{"formula": "SrTi₃AlN₅", "sg": "#63", "xc": "ML-r2SCAN", "average linear thermal expansion coefficient at 300 K [ppm/°C]": 8}
{"formula": "Ca₄DyO(BO₃)₃", "sg": "#8", "xc": "ML-HSE06", "remark": "4f levels left out", "predicted energy gap [eV]": 6.2}